Surrogate-model predictions

[estimated r2SCAN+rVV10] F-43m AlAs(110) on Pbcm TlF(100): separation work = 0.26 J m⁻²
[estimated r2SCAN+rVV10] titanium disilicide (001) (Cmcm)/SrSn(010): separation work = 0.99 J m⁻²
[estimated r2SCAN+rVV10] P63/mmc Ti2AlN(0001) on P63/mmc LiNbO2(0001) (remark: this method failed a lab check: work of separation): separation work = 1.12 J m⁻²
[estimated r2SCAN+rVV10] tantalum(110)/gadolinium antimonide (100): separation work = 2.97 J m⁻²
[estimated r2SCAN+rVV10] Sb2Te(0001)/tungsten monoboride (001): separation work = 1.2 J m⁻²
[estimated r2SCAN+rVV10] P63/mmc Nb2GaC(10-10) on P-6m2 WC(10-10): separation work = 2.86 J m⁻²
[estimated r2SCAN+rVV10] Cu2SnTe3(101)/VTc(111): separation work = 2.96 J m⁻²
[estimated r2SCAN+rVV10] Pm-3n Mo3Si(100) on P63/mmc Ta2AlC(0001): separation work = 4.96 J m⁻²
[estimated r2SCAN+rVV10] tantalum arsenide (101)/Co2Al9(001): separation work = 3.11 J m⁻²
[estimated r2SCAN+rVV10] Cu2SnTe3(101)/lead fluoride (111) (remark: this method failed a lab check: work of separation): separation work = 0.44 J m⁻²
[estimated r2SCAN+rVV10] Pnnm InS(010) on C2/m Sb2AsS2(20-1): separation work = 0.32 J m⁻²
[estimated r2SCAN+rVV10] iron disilicide (110)/Cu2CdSiS4(010): separation work = 1.23 J m⁻²
[estimated r2SCAN+rVV10] TbZn(111)/chromium aluminum carbide (0001): separation work = 3.67 J m⁻²
[estimated r2SCAN+rVV10] scandium trialuminide (111)/potassium zinc fluoride (110) (remark: this method failed a lab check: work of separation): separation work = 1.01 J m⁻²
[estimated r2SCAN+rVV10] P42/mnm Ti2N(210) on Pm-3m NdHg(111): separation work = 2.54 J m⁻²
[estimated r2SCAN+rVV10] erbium arsenide (100)/vanadium monoboride (010): separation work = 2.55 J m⁻²
[estimated r2SCAN+rVV10] HfSiS(001)/dititanium oxide (01-11): separation work = 1.67 J m⁻²
[estimated r2SCAN+rVV10] P-3m1 Ni2In3(0001) on P63/mmc Cr2AlC(0001): separation work = 3.27 J m⁻²
[estimated r2SCAN+rVV10] Fm-3m Ir(111) on Pmc21 ScAlN2(010) [wurtzite (10-10)] (remark: this method failed a lab check: work of separation): separation work = 2.58 J m⁻²
[estimated r2SCAN+rVV10] aluminum fluoride (10-14)/indium germanate (010): separation work = 1.29 J m⁻²
[estimated r2SCAN+rVV10] NdHg(111)/LaMg2(111): separation work = 1.82 J m⁻²
[estimated r2SCAN+rVV10] titanium ditelluride (0001)/calcium tungstate (112) (remark: this method failed a lab check: work of separation): separation work = 0.25 J m⁻²
[estimated r2SCAN+rVV10] Pmmn Ag3Sn(100) on Fd-3m LaMg2(111): separation work = 2.07 J m⁻²
[estimated r2SCAN+rVV10] PdHg(101)/hafnium carbide (100): separation work = 1.7 J m⁻²
[estimated r2SCAN+rVV10] I4/mmm PbF4(001) on P63/mmc LaSeF(10-10): separation work = 1.32 J m⁻²
[estimated r2SCAN+rVV10] I4/mcm Co2B(110) on Fm-3m Pd(111): separation work = 4.19 J m⁻²
[estimated r2SCAN+rVV10] indium(101)/Si-ended lanthanum oxyorthosilicate (010) (remark: this method failed a lab check: a work of adhesion's change between two substrates): ideal work of separation (W_sep) = 0.48 J m⁻²
[estimated r2SCAN+rVV10] P21212 Pd7Se4(010) on Pmmn Cu3Sn(100): separation work = 2.16 J m⁻²
[estimated r2SCAN+rVV10] Fdd2 Sr3P4(100) on Fm-3m GeTe(110): separation work = 0.82 J m⁻²
[estimated r2SCAN+rVV10] indium monotelluride (111)/trinickel phosphide (110): separation work = 1.54 J m⁻²
[estimated r2SCAN+rVV10] molybdenum diphosphide (010)/gadolinium aluminate (001) (remark: this method failed a lab check: work of separation): separation work = 0.66 J m⁻²
[estimated r2SCAN+rVV10] MgCu2(100)/titanium(10-10): separation work = 3.38 J m⁻²